ZrCu6Si3Ag2 (Cmm2); ML-DFT (r2SCAN); interband contribution to ε<sub>2</sub> at 1.25 eV: 31.5
Ba-Ni-Ir-Sn compound Ba<sub>2</sub>NiIrSn<sub>4</sub> (Amm2, #38); ML-DFT (r2SCAN); interband contribution to ε<sub>2</sub> at 1.25 eV: 15.4